These calculated values have been blurred a little, so none is exact

| compound | system | method | pair binding energy (Mg(Si) (q = -2) + N(C) (q = +1) -> (Mg(Si)-N(C)) (q = -1), energy released on pairing) [eV] |
|---|---|---|---|
| 4H-SiC | substitutional magnesium on the silicon site next to substitutional nitrogen on the carbon site (MgSi–NC) | approximate HSE06 hybrid DFT | 1.77 |